Task: estimate the ML-DFT (r2SCAN) result for a-Ge₀.₅₃Ta₀.₂₈Sr₀.₁₉O₁.₉₅ (remark: a learned potential made the glass).
Answer: energy of formation -2.58 eV/atom

Task: estimate the ML-r2SCAN with HSE06's shift result for amorphous La39Ta38Co23 oxide (remark: a learned potential made the glass; this method failed a lab check).
Answer: estimated Tauc-plot optical bandgap 4.60 eV

Q: What does ML-r2SCAN+rVV10 give for the V (110)/Zr-terminated SrZrO₃ (101) (orthorhombic perovskite type) interface (remark: this method failed a lab check)?
A: The work of interfacial separation per unit area is 2.15 J m-2.

Task: estimate the ML model of a dielectric-dependent hybrid with spin–orbit coupling result for β-Al₁.₂₅In₀.₅Ga₀.₂₅O₃/β-Al₀.₂₅In₀.₂₅Ga₁.₅O₃, (010) orientation, at the in-plane lattice constant of β-Ga₂O₃ (remark: this method failed a lab check).
Answer: conduction band step from β-Al₁.₂₅In₀.₅Ga₀.₂₅O₃ to β-Al₀.₂₅In₀.₂₅Ga₁.₅O₃ -0.41 eV

Task: estimate the ML-DFT (r2SCAN) result for Y₃Mo deposited on a-HfSiO₄ (remark: a learned potential made the glass).
Answer: unrelaxed work of separation 2.96 J m-2

Q: What does ML-DD-RSH-CAM give for Nb at the Zr position in rhombohedral SrZr₄(AsO₄)₆ (space group R-3) (remark: further charges may be stable)?
A: The (1+/0) CTL above the VBM is 5.45 eV.

Task: estimate the ML-hybrid DFT (HSE06) result for a-Sb₀.₁₈Te₀.₆Se₀.₂₂ (remark: a learned potential made the glass).
Answer: estimated Eg (without band tails) 1.19 eV

Q: What does ML-DFT (r2SCAN) give for monoclinic La₂Ir₂O₇ (space group C2/m)?
A: The effective mass (holes) is 3.00 m_e.